Neural-network predictions.

- (100) TaNbSe2S2 surface (space group #216): ML-r²SCAN+rVV10 E_vac − E_F 5.41 eV